Neural-network predictions for possibly hypothetical materials

[ML-HSE06 + spin-orbit coupling] InₓAl₁₋ₓAs (x = 0.3125)/InAs heterojunction, pseudomorphic on InP(001) (remark: this method failed a lab check): CBO (InAs − In₀.₃₁₂₅Al₀.₆₈₇₅As) = -0.96 eV